ML-r2SCAN gives the (001) surface of LiSc2Cu3 in Fddd a surface energy of 1.26 J/m².